Estimates from a network trained on simulations for materials that may not exist (not first-principles results).

With ML-r2SCAN+rVV10 with HSE06 band edges, we obtain for the InSe(0001) [P-6m2]/orthorhombic MgB7(001) interface a conduction band offset (InSe relative to MgB7) of -0.79 eV.
With ML-r2SCAN+rVV10 with HSE06 band edges, we obtain for F-43m ZnTe(111)B on F-43m ScNiBi(110) a conduction band offset (ZnTe relative to ScNiBi) of 0.59 eV.
Calculations on the tetragonal K2PdCl4(001)/tetragonal HfS2(001) interface with ML-r2SCAN+rVV10 with HSE06 band edges yield a conduction band offset (K2PdCl4 relative to HfS2) of 2.15 eV.
Calculations on the tetragonal GeO2(100)/HfO2(010) [Pbca] interface with ML-r2SCAN+rVV10 with HSE06 band edges yield a conduction band offset (GeO2 relative to HfO2) of -2.01 eV.
With ML-r2SCAN+rVV10 with HSE06 band edges, we obtain for Fm-3m PbSe(110) on P-4m2 InGaAs2(001) [zincblende (100)], fit 2 a conduction band offset (PbSe relative to InGaAs2) of -0.50 eV.
Calculations on the orthorhombic BeSiN2(100)/cubic C(100) interface with ML-r2SCAN+rVV10 with HSE06 band edges yield a conduction band offset (BeSiN2 relative to C) of -0.65 eV.
With ML-r2SCAN+rVV10 with HSE06 band edges, we obtain for the monoclinic Sc2Si2O7(110)/tetragonal BaTe2(101) interface a conduction band offset (Sc2Si2O7 relative to BaTe2) of 1.50 eV.
Calculations on the rock-salt KI(100)/trigonal ZrSe2(0001) interface with ML-r2SCAN+rVV10 with HSE06 band edges yield a conduction band offset (KI relative to ZrSe2) of 3.68 eV.
With ML-r2SCAN+rVV10 with HSE06 band edges, we obtain for the tetragonal SrHBr(001)/orthorhombic GeF2(100) interface a conduction band offset (SrHBr relative to GeF2) of 0.16 eV.
With ML-r2SCAN+rVV10 with HSE06 band edges, we obtain for the monoclinic BiVO4(010)/cubic GaSb(110) interface a conduction band offset (BiVO4 relative to GaSb) of -0.44 eV.
Calculations on I-42d MgGeP2(100) on R-3c Ga2O3(0001) with ML-r2SCAN+rVV10 with HSE06 band edges yield a conduction band offset (MgGeP2 relative to Ga2O3) of 0.39 eV.
With ML-r2SCAN+rVV10 with HSE06 band edges, we obtain for C2/m CuNbO3(110) on Fm-3m CaO(100) a conduction band offset (CuNbO3 relative to CaO) of -2.46 eV.
Calculations on the tetragonal ThOS(001)/tetragonal CuGaTe2(103) interface with ML-r2SCAN+rVV10 with HSE06 band edges yield a conduction band offset (ThOS relative to CuGaTe2) of -1.13 eV.
Calculations on P42/mnm MgSb2O6(100) on Pm-3m SrTiO3(100) with ML-r2SCAN+rVV10 with HSE06 band edges yield a conduction band offset (MgSb2O6 relative to SrTiO3) of -1.16 eV.
Calculations on Fm-3m YN(100) on I23 Bi12GeO20(100) with ML-r2SCAN+rVV10 with HSE06 band edges yield a conduction band offset (YN relative to Bi12GeO20) of -0.47 eV.
With ML-r2SCAN+rVV10 with HSE06 band edges, we obtain for the hexagonal WS2(0001)/cubic BAs(111)B interface, lattice match 2 a conduction band offset (WS2 relative to BAs) of -0.51 eV.